Learned estimates of DFT results for possibly hypothetical materials (not calculations):

When CsSrV3Po4S2 [Cm, No. 8] is calculated with ML-r2SCAN+rVV10, the formation enthalpy is -0.97 eV per atom.

When VTcN4H4 [Pmma, No. 51] is calculated with ML-r2SCAN, the predicted band gap Eg is 0.89 eV.

We ran ML-r2SCAN+rVV10 with HSE06 band edges on Co at the Sn position (CoSn) in Cd2SnSiAs4 [I-4, No. 82] (remark: further charges may be stable) and found that its E(+1/0) - E_VBM is 0.16 eV.

When Zr4Se3S5 [R3m, No. 160] is calculated with ML-r2SCAN+rVV10, the shear modulus G is 21.8 GPa.

When P at the Si position (PSi) in Ca3SiO [Imma, No. 74] is calculated with ML-HSE06 (remark: further charges may be stable), the E(+1/0) - E_VBM is 0.60 eV.

We ran ML-r2SCAN+rVV10 with HSE06 band edges on a B2 TbMg(100) contact to zinc-blende AlSb(111)B, fit 2 (remark: this method failed a lab check; 4f levels left out) and found that its n-type SBH is 0.82 eV.

When LaAl3Ge [I4mm] is calculated with ML-r2SCAN, the shear modulus G is 25.4 GPa.

When F at the Se position (FSe) in La4MgCdSe8 [Fd-3m, No. 227] is calculated with ML-r2SCAN+rVV10 with HSE06 band edges (remark: further charges may be stable), the E(+1/0) - E_VBM is 1.69 eV.